Q: What does ML-r2SCAN meta-GGA give for ThMnCu₄ (#216)?
A: The E(lowest non-FM order) − E(FM) is 0 meV per magnetic atom.

Q: What does ML-r2SCAN meta-GGA give for BaRu₂O₈ (#12)?
A: The specific heat at constant volume at 298 K is 0.458 J g⁻¹ K⁻¹.